| Formula | Space group | System | Theory | Remark | Result |
|---|---|---|---|---|---|
| CeRuSn | P4/nmm, No. 129 | - | ML-r2SCAN | - | estimated band gap E_g 0.00 eV |
| ScPO4(100)/Mg(0001) interface | - | - | ML-r2SCAN+rVV10 with HSE06 band edges | - | Schottky barrier Φ_n 1.31 eV |
| non-crystalline 67.1MgO·15.6Al2O3·17.3HfO2 | - | - | ML-r2SCAN+rVV10 | a learned potential made the glass | ρ 4.37 g/cm^3 |
| MgCO3(10−14)/In(101) interface | - | - | ML-r2SCAN+rVV10 | this method failed a lab check | reversible work per unit area to separate the interface into two free surfaces 0.32 J/m² |
| Li8As2Te | R-3m, No. 166 | - | ML-r2SCAN | - | r2SCAN-calculated ε_inf 6.16 |
| amorphous Hf52Ta33Y15 oxide | - | - | ML-r2SCAN+rVV10 | a learned potential made the glass | formation energy -3.52 eV/atom |
| BaRu2P2 | I4/mmm, No. 139 | (001)-oriented surface | ML-RPBE | - | E_ads(H) from RPBE 0.00 eV |
| Na2IrN | P3112, No. 151 | (11-24)-oriented surface | ML-r2SCAN | - | surface formation energy 0.61 J/m² |
| SiGe(001) contacted by Mg2Y | - | - | ML-r2SCAN | - | specific interfacial energy -0.64 J/m² |
| Rb2PtS2(011)/monoclinic Ga2O3(100) heterointerface | - | - | ML-r2SCAN+rVV10 with HSE06 band edges | - | VBM of Rb2PtS2 relative to Ga2O3 3.43 eV |
| Cr(110) on WSi2(110) (molybdenum disilicide structure) | - | - | ML-r2SCAN+rVV10 | this method failed a lab check | reversible work per unit area to separate the interface into two free surfaces 4.52 J/m² |
| Hf2CrF5 | C2/m, No. 12 | - | ML-HSE06 | - | estimated band gap E_g 0.72 eV |
| Lu4Ru3Rh | P4/mmm, No. 123 | - | ML-r2SCAN | - | shear modulus G 64 GPa |
| Cu2HgGeS4(001)/CuGaSe2(110) heterointerface | - | - | ML-r2SCAN+rVV10 with HSE06 band edges | - | VBM of Cu2HgGeS4 relative to CuGaSe2 0.06 eV |
| Sr3TeO6 | P21/c, No. 14 | - | ML-r2SCAN | - | average linear thermal expansion coefficient at room temperature 8.9 ppm/°C |
| h-BN monolayer/ZrTe2 interface | - | - | ML-r2SCAN+rVV10 with HSE06 band edges | this method failed a lab check | Schottky barrier Φ_n 3.85 eV |
| KMgVO4 | Pnma | - | ML-r2SCAN | - | formation energy from the elements -2.70 eV/atom |
| β-(Al0.75In0.25)2O3/β-(Al0.75Ga0.25)2O3 heterostructure, strained to β-Ga2O3 (−201) | - | - | an ML model of a dielectric-dependent hybrid + spin-orbit coupling | this method failed a lab check | VBM of β-Al1.5In0.5O3 relative to β-Al1.5Ga0.5O3 0.32 eV |
| Ti18Co2IrPd3 | I4/mmm, No. 139 | - | ML-r2SCAN | - | formation energy from the elements -0.31 eV/atom |
| non-crystalline Ge14Si12P7Se67 | - | - | ML-r2SCAN | a learned potential made the glass | static relative permittivity 7.23 |
| CaCd2O3 | Immm | - | ML-HSE06 | - | estimated band gap E_g 2.00 eV |
| amorphous SiO2/HfO2 with an oxide layer of 75% Nb and 25% Hg | - | - | ML-r2SCAN | a learned potential made the glass; this method failed a lab check; the HfO2 is largely crystalline | threshold voltage shift -0.482 V |
| CuTe(001) on top of Cs2O(0001) | - | - | ML-r2SCAN+rVV10 with HSE06 band edges | this method failed a lab check | Schottky barrier Φ_n 1.68 eV |
| KBaMn3As3 | P4/nmm, No. 129 | 300 K | ML-r2SCAN+rVV10 | - | isotope-pure lattice thermal conductivity (LTC) 4.2 W m⁻¹ K⁻¹ |
| Al2SbSi2 | I4/mmm, No. 139 | - | ML-r2SCAN+rVV10 | - | estimated band gap E_g 0.00 eV |
| LiAlO2(100)/Hf(0001) interface | - | - | ML-r2SCAN+rVV10 with HSE06 band edges | - | Schottky barrier Φ_n 1.78 eV |
| CaAlF5 | C2/c, No. 15 | Pd atom occupying an Al lattice site, under the most favorable growth conditions for the defect | ML-r2SCAN with HSE06 band edges | further charges may be stable | formation energy ΔE_f with the Fermi level at the center of the bandgap 0.95 eV |
| ThRh2 | P63/mmc, No. 194 | (10-10)-oriented surface | ML-r2SCAN | - | workfunction 3.21 eV |
| crystalline Cr3V/a-ZrO2 stack | - | - | ML-r2SCAN | a learned potential made the glass; this method failed a lab check | effective work function of the metal on the dielectric 3.85 eV |
| cuprite Cu2O | - | N atom occupying an O lattice site | ML-r2SCAN | further charges may be stable | transition level ε(0/1-) measured from the VBM 0.56 eV |
| CsRbCd2Sb2 | P-3m1 | - | ML-r2SCAN+rVV10 | - | estimated band gap E_g 0.46 eV |
| MnSi4Te2 | P-3m1 | - | ML-r2SCAN+rVV10 | - | K_0 42.0 GPa |